At the ML-DFT (r2SCAN) level, a Fe2Ba3BN3O3(10-2) slab (P21/c) (from the bulk band edges) shows an E_vac − E_VBM of 2.76 eV.
At the ML-DFT (r2SCAN) level, a WRu2Sr4O12(101) slab (C2/m) shows an E_vac − E_VBM of 5.09 eV.
At the ML-DFT (r2SCAN) level, a ScCo/4H-SiC(0001) stack shows an interfacial energy γ of 1.52 J/m^2.
At the ML-r²SCAN+rVV10 with HSE06 band edges level, a NaF(100)/DyNiSb(110) heterostructure (remark: 4f levels left out) shows a VBO (film − the substrate) of -6.82 eV.